Learned estimates of DFT results for materials that may not exist (not calculations):

ML-r2SCAN run on ScMn4Pd6RhAu(100) slab (#62) finished: isotropic part of the surface stress tensor (positive for tension) = 1.28 N/m
ML-r2SCAN run on Ce3Y2ScAlZn2 (P-4m2) finished: maximum plasma energy ħω_p = 2.08 eV
ML-r2SCAN run on La2Pt4ScSi3 (#115) finished: ε_2 at 1.25 eV excluding the intraband (Drude) term = 19.5
ML-r2SCAN run on Li4FeH6 (#167) finished: electron effective mass m_e* along the c direction = 1.07 m_e
ML-r2SCAN run on YTa5Si2 (#71) finished: Fermi-surface rms average of v_F = 3.64 ×10⁵ m/s
ML-r2SCAN+rVV10 run on CuSc2Te2F4 (#107) finished: formation enthalpy with spin-orbit coupling = -2.75 eV per atom
ML-r2SCAN run on Mn2Ba4Rh5 (#10) finished: −ε′/ε″ (633 nm) = 0.02
ML-r2SCAN run on Fe2Te3S (Pm) finished: magnetic polarization J = 0.006 T